Machine-learning estimates, not calculations

| formula | method | remark | work of separation [J/m²] |
|---|---|---|---|
| Al (001) bonded to BiOCl (001) (matlockite structure) | ML-predicted r2SCAN+rVV10 | this method failed a lab check: a work of adhesion's change between two substrates | 0.28 |
| ZrOS (110) with a Sr2SnS4 (100) overlayer | ML-predicted r2SCAN+rVV10 | - | 0.77 |
| RuIn3 (101) with a Pb (100) overlayer | ML-predicted r2SCAN+rVV10 | this method failed a lab check: work of separation | 1.32 |
| V (110) bonded to VB (101) (CrB structure) | ML-predicted r2SCAN+rVV10 | this method has passed no lab check, and failed one on pairs that react | 5.33 |
| InS (100) with a MnPt (001) overlayer | ML-predicted r2SCAN+rVV10 | this method failed a lab check: work of separation | 2.38 |
| MoN (10-10) with a Nb2C (011) overlayer | ML-predicted r2SCAN+rVV10 | - | 3.36 |
| SeO2 (100) with a Rh (111) overlayer | ML-predicted r2SCAN+rVV10 | this method failed a lab check: work of separation | 0.92 |
| Pnma IrSi(010) on P42/mnm GeO2(110) | ML-predicted r2SCAN+rVV10 | this method failed a lab check: work of separation | 2.53 |
| LaOBr (001) with a ZrGe (110) overlayer | ML-predicted r2SCAN+rVV10 | this method failed a lab check: work of separation | 0.47 |
| KLaTe2 (10-14) with a Na (100) overlayer | ML-predicted r2SCAN+rVV10 | this method failed a lab check: work of separation | 0.35 |
| Y3Ge5 (001) with a LaRh (111) overlayer | ML-predicted r2SCAN+rVV10 | - | 2.19 |
| TaSi2 (0001) with an YRh2 (111) overlayer | ML-predicted r2SCAN+rVV10 | - | 3.69 |
| P6/mmm MgB2(10-11) on Pnma NiSi(001) | ML-predicted r2SCAN+rVV10 | - | 2.65 |
| Zr3GeO8 (001) with a ScNi2 (100) overlayer | ML-predicted r2SCAN+rVV10 | this method failed a lab check: work of separation | 3.23 |
| InSb (111)A with a Pd13Te3 (111) overlayer | ML-predicted r2SCAN+rVV10 | this method failed a lab check: work of separation | 2.58 |
| Al (111) bonded to PtSi (111) (MnP structure) | ML-predicted r2SCAN+rVV10 | this method has passed no lab check, and failed one on pairs that react | 2.51 |
| AlN (0001)A with a NdMg2 (111) overlayer | ML-predicted r2SCAN+rVV10 | this method failed a lab check: work of separation | 3.32 |
| Pnma IrGe(011) on P42/mnm SnO2(101) | ML-predicted r2SCAN+rVV10 | this method failed a lab check: work of separation | 1.44 |
| rhombohedral LaAlO3 (10-14) with a La2Hf2O7 (110) overlayer | ML-predicted r2SCAN+rVV10 | - | 1.1 |
| Na (110) bonded to VB (111) (CrB structure) | ML-predicted r2SCAN+rVV10 | this method has passed no lab check, and failed one on pairs that react | 1.34 |
| PbF2 (111) with a HoRh (111) overlayer | ML-predicted r2SCAN+rVV10 | this method failed a lab check: work of separation | 1.73 |
| cubic LaAlO3 (110) with a NdCd (100) overlayer | ML-predicted r2SCAN+rVV10 | this method failed a lab check: work of separation | 1.68 |
| YSi (111) with a TaSb2 (20-1) overlayer | ML-predicted r2SCAN+rVV10 | - | 1.57 |
| ZrGe (010) with an YbIn (110) overlayer | ML-predicted r2SCAN+rVV10 | - | 1.95 |
| Ag2SiS3 (001) with a MgWO4 (010) overlayer | ML-predicted r2SCAN+rVV10 | - | 0.4 |
| NaCl (100) with a SrHg (100) overlayer | ML-predicted r2SCAN+rVV10 | this method failed a lab check: work of separation | 0.5 |
| Cmcm BaCu4S3(011) on P4mm BaTiO3(210) | ML-predicted r2SCAN+rVV10 | - | 1.1 |
| ZrSiSe (001) with a Ti2AlC (0001) overlayer | ML-predicted r2SCAN+rVV10 | - | 2.82 |
| InP (100) with a TiGe2 (001) overlayer | ML-predicted r2SCAN+rVV10 | this method failed a lab check: work of separation | 1.85 |
| Mo2B (001) with a Ni3Si (100) overlayer | ML-predicted r2SCAN+rVV10 | - | 5.81 |
| Rh (111) with a Cu3Sn (001) overlayer | ML-predicted r2SCAN+rVV10 | - | 3.27 |
| Ni (111) bonded to IrO2 (100) (rutile structure) | ML-predicted r2SCAN+rVV10 | this method has passed no lab check, and failed one on pairs that react | 3.08 |